At the ML-r2SCAN meta-GGA level, the Gd–W antisite pair in rhombohedral Gd6WO12 (#148) (charge: 0) shows an energy to exchange two nearby atoms of 1.9 eV.
At the ML-r²SCAN+rVV10 level, Pna21 MgSiN2(120) on Pc Ag2ZnSiS4(010) (remark: this method failed a lab check) shows a work of separation of 1.2 J/m².
According to ML-r2SCAN meta-GGA, a-Ta0.43Ti0.38Hf0.19O2.21 (remark: a learned potential made the glass) has a static dielectric constant of 22.
At the ML-r²SCAN+rVV10 level, orthorhombic Li3AlTe3 (#55) shows a bulk modulus of 24 GPa.